Predictions of a model fitted to DFT for materials that may not exist (not first-principles results).

When the (001) monoclinic Cs$_2$K$_2$Li$_5$Ag$_5$Te$_{10}$ surface in C2 is calculated with ML-r2SCAN, the E$_{vac}$ − E$_F$ is 3.25 eV.
When the (010) monoclinic ordered CoSi$_{0.6}$Ge$_{0.4}$Pt surface in Cm is calculated with ML-RPBE, the ΔE$_{ads}$(CO) at the RPBE level is -1.42 eV.
We ran ML-r²SCAN+rVV10 with HSE06 band edges on γ-Sr$_2$GeSe$_4$(100) covered by fcc Al(111) (remark: this method failed a lab check) and found that its electron barrier height is 0.61 eV.
We ran an ML model of a dielectric-dependent hybrid with spin–orbit coupling on the PbSn$_x$Ti$_{1-x}$O$_3$ (x = 0.5)/KTa$_x$Nb$_{1-x}$O$_3$ (x = 0.5) heterojunction (substrate: SrSnO$_3$(001)) (remark: this method failed a lab check) and found that its CBO (KTa$_{0.5}$Nb$_{0.5}$O$_3$ − PbSn$_{0.5}$Ti$_{0.5}$O$_3$) is -0.64 eV.
When trigonal Al$_2$CF$_2$ in P$\bar{3}$m1 is calculated with ML-r2SCAN, the clamped-ion permittivity ε$_∞$ computed with the r2SCAN functional is 3.60.
When the Al$_x$Ga$_{1-x}$Sb (x = 0.125)/In$_{0.1875}$Ga$_{0.8125}$As$_{0.5}$Sb$_{0.5}$ heterojunction (substrate: Zn$_{0.3125}$Cd$_{0.6875}$Se(110)) is calculated with ML-HSE06 with spin–orbit coupling (remark: this method failed a lab check), the CBO (In$_{0.1875}$Ga$_{0.8125}$As$_{0.5}$Sb$_{0.5}$ − Al$_{0.125}$Ga$_{0.875}$Sb) is -0.53 eV.
We ran ML-r2SCAN on orthorhombic HgBe$_2$S$_3$ in Cmc2$_1$ and found that its predicted band gap E$_g$ is 2.67 eV.
When the (101) orthorhombic Sc$_3$CaO$_2$ surface in Pmmn is calculated with ML-r2SCAN, the surface energy is 0.92 J m-2.
When the (0001) rhombohedral Hg$_2$NBr surface in R$\bar{3}$m is calculated with ML-r²SCAN+rVV10, the surface energy is 0.28 J m-2.
When the (40$\bar{1}$) monoclinic Ca$_2$GeO$_4$ surface in C2/m is calculated with ML-r2SCAN, the surface energy is 0.79 J m-2.
When P on the Se site (PSe) in monoclinic SrB$_2$Se$_4$ in Cc is calculated with ML-r²SCAN+rVV10 with HSE06 band edges (remark: further charges may be stable), the ε(+/0) − E$_v$ is 0.69 eV.
We ran ML-HSE06 on monoclinic Sr$_3$Ca$_2$Ge$_2$N$_6$ in C2/m and found that its ε$_∞$ is 4.85.
When O vacancy in Mg2SnO4 in Pnma is calculated with an ML model of the study of a defect (r²SCAN, against HSE06's band edges) (remark: further charges may be stable), the defect formation energy at mid-gap under the most favorable growth conditions is 0.91 eV.
When the (11$\bar{2}$2) hexagonal ordered CaMg$_{0.5}$Hg$_{1.5}$O$_3$ surface in P6$_3$/mcm (from the bulk band edges) is calculated with ML-HSE06, the IP is 6.28 eV.
We ran an ML model of a dielectric-dependent hybrid with spin–orbit coupling on the BaTiO$_3$/KNb$_x$Sb$_{1-x}$O$_3$ (x = 0.5) heterojunction (substrate: KTa$_{0.5}$Sb$_{0.5}$O$_3$(001)) (remark: this method failed a lab check) and found that its VBO (BaTiO$_3$ − KNb$_{0.5}$Sb$_{0.5}$O$_3$) is 0.62 eV.
We ran ML-r2SCAN on monoclinic TmTl$_4$GaCO$_7$ in Cc (at a temperature of 300 K) and found that its monoisotopic lattice thermal conductivity is 0.70 W m-1 K-1.
When ZrNCl monolayer in contact with Pd(100) is calculated with ML-r²SCAN+rVV10 with HSE06 band edges (remark: this method failed a lab check), the electron barrier height is 0.20 eV.
We ran ML-HSE06 on monoclinic ordered Mg$_{0.5}$Cd$_{0.5}$In$_2$S$_4$ in C2 and found that its predicted band gap E$_g$ is 2.37 eV.
When RbInGaAsS2 in Imm2 is calculated with ML-r2SCAN, the bulk modulus K is 32.4 GPa.
When the (001) monoclinic Ca$_2$AgScSe$_4$ surface in P2/m is calculated with ML-RPBE, the E$_{ads}$(O) from RPBE is 1.38 eV.
We ran ML-HSE06 with spin–orbit coupling on In0.8125Al0.1875As0.625P0.375/Al0.125Ga0.875As on GaAs(001) (remark: this method failed a lab check) and found that its CBO (Al$_{0.125}$Ga$_{0.875}$As − In$_{0.8125}$Al$_{0.1875}$As$_{0.625}$P$_{0.375}$) is 0.24 eV.
When rhombohedral Hg$_2$ScO$_3$ in R$\bar{3}$ is calculated with ML-r2SCAN, the predicted band gap E$_g$ is 1.92 eV.
We ran ML-r²SCAN with HSE06 band edges on S on the F site (SF) in rhombohedral KAsF$_6$ in R$\bar{3}$ (remark: further charges may be stable) and found that its ε(+/0) − E$_v$ is 3.68 eV.
We ran ML-r²SCAN with HSE06 band edges on Tm on the Hg site (TmHg) in tetragonal KCuHgGeS$_4$ in I$\bar{4}$ (in the growth environment that most promotes this defect) (remark: further charges may be stable) and found that its E$_{form}$ (E$_F$ at midgap) is 0.99 eV.